Y12Ga53Ni9Mo2 in P312
functional: ML-r2SCAN
σ_abs/V for a small spherical nanoparticle in water at λ = 700–1350 nm: 3.54 μm²/μm³